## TiNiTl2O6 [C2/m]
ML-r2SCAN results
bulk modulus B0: 166 GPa

## Cu3As (copper(I) arsenide) [Cmcm]
ML-r2SCAN results
bulk modulus B0: 121 GPa

## V2U2Cs4O13 [Pmmn]
ML-r2SCAN results
bulk modulus B0: 36.3 GPa

## Si2Sn3TeS12 [P21]
ML-r2SCAN+rVV10 results
bulk modulus B0: 21.3 GPa

## Sr5As3F [I4/mcm]
ML-r2SCAN+rVV10 results
bulk modulus B0: 42.2 GPa

## Ag15NiB8 [Cm]
ML-r2SCAN results
bulk modulus B0: 118 GPa

## AcScUO6 [P-31c]
ML-r2SCAN results
bulk modulus B0: 123 GPa

## Ca2Au4Ge3Al [P-4m2]
ML-r2SCAN results
bulk modulus B0: 88 GPa

## CuPt8Ca3 [R3m]
ML-r2SCAN results
bulk modulus B0: 156 GPa

## Bi2SnPd7As2 [I4/mmm]
ML-PBEsol results
bulk modulus B0: 119 GPa

## ScSb24As7Se48 [R-3m]
ML-r2SCAN+D4 results
bulk modulus B0: 28.3 GPa

## Ru2Ac2O7 [P212121]
ML-r2SCAN results
bulk modulus B0: 145 GPa

## GaInAlBAs4 [I-4]
ML-r2SCAN results
bulk modulus B0: 78 GPa

## Ni13Zn3O16 [Pm-3n]
ML-r2SCAN+U results
bulk modulus B0: 206 GPa

## Ga2MgSiAs4 [I-42m]
ML-r2SCAN+rVV10 results
bulk modulus B0: 71 GPa

## InPtRhMg [F-43m]
ML-r2SCAN results
bulk modulus B0: 155 GPa